{"compound": "(100)-oriented La3Cu4Si2 surface", "space_group": "C2/m", "method": "ML-r2SCAN meta-GGA", "vacuum work function [eV]": 2.75}
{"compound": "stack with a mixed oxide of tin (75%) and strontium (25%) between amorphous SiO2 and amorphous HfO2", "method": "ML-r2SCAN meta-GGA", "remark": "a learned potential made the glass; this method failed a lab check; the HfO2 is largely crystalline", "change in threshold voltage [V]": -0.348}